Estimated by a model fitted to DFT

formula, space group, case, functional, migration barrier [eV]
GaSb, F-43m, "Ta migration by the vacancy mechanism, zinc-blende, on Ga's site, paired with a vacancy of Ga, charge +2", ML-predicted HSE06, 1.98
ZnTe, -, "zirconium interstitial migration, +1 charge state", ML-estimated r2SCAN, 1.56
rutile GeO2, P42/mnm, "arsenic interstitial migration, -1 charge state", estimated HSE06, 1.1
bixbyite Sc2O3, Ia-3, "bromine interstitial migration, +1 charge state", ML-predicted r2SCAN, 1.41
ZnO, P63mc, "Mo migration by the interstitial mechanism, wurtzite, charge +6", estimated HSE06, 1.95
3C-SiC, F-43m, "vacancy-mediated scandium diffusion on the carbon sublattice, +1 charge state", surrogate r2SCAN, 6.1
InP, -, "vacancy-mediated selenium diffusion on the phosphorus sublattice, +1 charge state", ML-estimated HSE06, 2.29
MgO, -, "vacancy-mediated germanium diffusion on the magnesium sublattice, -2 charge state", ML-predicted HSE06, 2.16
GaP, F-43m, "Sn migration by the interstitial mechanism, zinc-blende, charge 0", estimated r2SCAN, 0.89
zinc blende BN, F-43m, "chromium interstitial migration, +2 charge state", surrogate HSE06, 2.57
hcp Ti, P63/mmc, vacancy-mediated manganese diffusion on the titanium sublattice, surrogate r2SCAN, 0.73
Al2O3, C2/m, "Cd migration by the interstitial mechanism, θ-phase, charge +2", estimated r2SCAN, 0.78
Ge, -, "antimony interstitial migration, -1 charge state", estimated r2SCAN, 0.87
WSe2, P63/mmc, "B migration by the interstitial mechanism, bulk 2H, charge -1", ML-predicted r2SCAN, 1.25
TiN, -, vacancy-mediated gold diffusion on the nitrogen sublattice, surrogate r2SCAN, 3.47
orthorhombic YF3, Pnma, "arsenic interstitial migration, -1 charge state", ML-predicted r2SCAN, 0.63
BeO, P63mc, "Fe migration by the interstitial mechanism, wurtzite, charge +2", ML-predicted HSE06, 1.33
β-Ga2O3, C2/m, "nitrogen interstitial migration, -1 charge state", ML-r2SCAN, 1.4
bixbyite In2O3, Ia-3, "germanium interstitial migration, +4 charge state", surrogate r2SCAN, 1.48
GaAs, -, "hafnium interstitial migration, +1 charge state", ML-estimated HSE06, 2.04
rock salt TaC, Fm-3m, vacancy-mediated platinum diffusion on the tantalum sublattice, ML-r2SCAN, 4.53
polar orthorhombic HfO2, Pca21, "iron interstitial migration, neutral", ML-r2SCAN, 1.51
Si, -, "bismuth interstitial migration, +3 charge state", ML-HSE06, 1.59
rutile SnO2, P42/mnm, "chromium interstitial migration, +1 charge state", ML-predicted HSE06, 0.34